A fitted model's guesses for possibly hypothetical materials (not first-principles results):

Compound  Functional  Remark  Formation energy [eV/atom]
amorphous Se65Mg19Y16 oxynitride with 38% N  ML-r2SCAN  a learned potential made the glass  -1.55
amorphous antimony-selenium-sulfur (9 at.% Sb, 58 at.% Se and 33 at.% S)  ML-r2SCAN+D3  a learned potential made the glass  0.06
amorphous Al36Si31Sr22Ti11 oxide  ML-r2SCAN  a learned potential made the glass  -3.16
amorphous Si24.3La6.5Sr5.4O63.8  ML-r2SCAN  a learned potential made the glass  -3.14